crystal; functional; unrelaxed work of separation [J/m²]
Co (0001)/single-layer GeS junction; ML-r2SCAN+rVV10; 2.47
In (001)/single-layer Bi₂Te₃ junction; ML-r2SCAN+rVV10; 0.42
monolayer MoSe2 on Y(10-10); ML-r2SCAN+rVV10; 2.23
Co (0001)/single-layer WSSe (Se side down) junction; ML-r2SCAN+rVV10; 0.94
HfN (100)/single-layer MoSi₂N₄ junction; ML-r2SCAN+rVV10; 0.83
monolayer MoSSe (S side down) on CoSi2(111); ML-r2SCAN+rVV10; 0.41
ZrTe₂/single-layer Bi₂Te₃ junction; ML-r2SCAN+rVV10; 0.25
ZrN (100)/single-layer PtTe₂ junction; ML-r2SCAN+rVV10; 1.38